Machine-learning estimates, not calculations

the hexagonal MoN(10-11)/tetragonal W2B(101) interface was studied in ML-predicted r2SCAN+rVV10, where its work of separation equals 5.13 J/m².
Within ML-predicted r2SCAN+rVV10, the tetragonal Zr3Te(110)/hexagonal MoC(10-11) interface is found to have a work of separation of 4.27 J/m².